Task: estimate the ML-r²SCAN+rVV10 result for amorphous B0.27C0.44H0.29 (ρ = 2.004 g/cm³) (remark: a learned potential made the glass).
Answer: E_form 0.2 eV atom⁻¹

Q: What does ML-r²SCAN+rVV10 give for amorphous Si0.84Zr0.16O2 (remark: a learned potential made the glass)?
A: The E_form is -3.1 eV atom⁻¹.

Task: estimate the ML-r²SCAN+rVV10 result for amorphous PbO-TiO2-La2O3-Bi2O3 (35.6 mol% TiO2, 15.3 mol% La2O3 and 7.4 mol% Bi2O3, balance PbO) (remark: a learned potential made the glass).
Answer: E_form -2.6 eV atom⁻¹

Task: estimate the ML-r²SCAN+rVV10 result for amorphous Ge38Sb12Se50 (remark: a learned potential made the glass).
Answer: E_form -0.1 eV atom⁻¹

Task: estimate the ML-r²SCAN+rVV10 result for amorphous BaO-ZnO-In2O3-SnO2 (33.1 mol% ZnO, 14.3 mol% In2O3 and 13.7 mol% SnO2, balance BaO) (remark: a learned potential made the glass).
Answer: E_form -2.1 eV atom⁻¹

Task: estimate the ML-r²SCAN+rVV10 result for amorphous Se38Ge27Sb23Si12 (remark: a learned potential made the glass).
Answer: E_form -0.1 eV atom⁻¹

Q: What does ML-r²SCAN+rVV10 give for amorphous Si74Ba16Mg10 oxynitride with 54% N (remark: a learned potential made the glass)?
A: The E_form is -2.0 eV atom⁻¹.

Task: estimate the ML-r²SCAN+rVV10 result for amorphous P2O5-In2O3-Ga2O3 (35 mol% In2O3 and 17 mol% Ga2O3, balance P2O5) (remark: a learned potential made the glass).
Answer: E_form -2.2 eV atom⁻¹

Task: estimate the ML-r²SCAN+rVV10 result for amorphous Ti0.64Hf0.21Si0.15O2 (remark: a learned potential made the glass).
Answer: E_form -3.3 eV atom⁻¹

Task: estimate the ML-r²SCAN+rVV10 result for amorphous Se49Te26Ge25 (remark: a learned potential made the glass).
Answer: E_form -0.1 eV atom⁻¹

Q: What does ML-r²SCAN+rVV10 give for amorphous Si0.94H0.06 (ρ = 2.196 g/cm³) (remark: a learned potential made the glass)?
A: The E_form is 0.3 eV atom⁻¹.

Task: estimate the ML-r²SCAN+rVV10 result for amorphous As oxide (remark: a learned potential made the glass).
Answer: E_form -1.4 eV atom⁻¹

Q: What does ML-r²SCAN+rVV10 give for amorphous Mo69Ta31 oxynitride with 47% N (remark: a learned potential made the glass)?
A: The E_form is -1.7 eV atom⁻¹.

Q: What does ML-r²SCAN+rVV10 give for amorphous Si0.75Zr0.25O1.17N0.55 (remark: a learned potential made the glass)?
A: The E_form is -2.4 eV atom⁻¹.

Task: estimate the ML-r²SCAN+rVV10 result for amorphous Hf0.88La0.08Y0.04O1.48N0.3 (remark: a learned potential made the glass).
Answer: E_form -3.4 eV atom⁻¹

Task: estimate the ML-DFT-r2SCAN result for amorphous Ni52La44P4 (remark: a learned potential made the glass).
Answer: E_form -0.3 eV atom⁻¹

Task: estimate the ML-r²SCAN+rVV10 result for amorphous Al49Zn20Sn17W14 oxide (remark: a learned potential made the glass).
Answer: E_form -2.5 eV atom⁻¹

Task: estimate the ML-r²SCAN+rVV10 result for amorphous Sr51Si49 oxynitride with 11% N (remark: a learned potential made the glass).
Answer: E_form -3.0 eV atom⁻¹

Task: estimate the ML-r²SCAN+rVV10 result for amorphous Mg31Se31Sb21As17 (remark: a learned potential made the glass).
Answer: E_form -0.7 eV atom⁻¹

Q: What does ML-r²SCAN+rVV10 give for amorphous As55Se34Ge11 (remark: a learned potential made the glass)?
A: The E_form is 0.0 eV atom⁻¹.

Q: What does ML-r²SCAN+rVV10 give for amorphous Si0.6C0.32H0.08 (ρ = 2.323 g/cm³) (remark: a learned potential made the glass)?
A: The E_form is 0.2 eV atom⁻¹.

Task: estimate the ML-r²SCAN+rVV10 result for amorphous Hf79Si15Al6 oxide (remark: a learned potential made the glass).
Answer: E_form -3.6 eV atom⁻¹

Task: estimate the ML-r²SCAN+rVV10 result for amorphous Sc51Si49 oxynitride with 15% N (remark: a learned potential made the glass).
Answer: E_form -3.1 eV atom⁻¹

Task: estimate the ML-r²SCAN+rVV10 result for amorphous Hf41N29Mg17Na13 oxide (remark: a learned potential made the glass).
Answer: E_form -2.9 eV atom⁻¹